Learned estimates of DFT results for real and hypothetical materials (not first-principles results)

Calculations on Mg4W6Mo6In2C9 [C2/m] with ML-r2SCAN yield a Young's modulus of elasticity of 220 GPa.
Calculations on Co4 Fe1 Pt1 [No. 47] with ML-r2SCAN yield a resistivity–mean free path product along the worst axis of 10.5 ×10⁻¹⁶ Ω m².
With ML-HSE06, we obtain for Al2 Mo1 O7 P2 [No. 7] a predicted spin-orbit-corrected direct band-gap energy of 3.36 eV.
Calculations on Ho1 I1 Mn1 O4 Pa1 S1 [No. 11] with ML-r2SCAN+rVV10 yield a heat of formation with spin-orbit effects included of -2.88 eV atom⁻¹.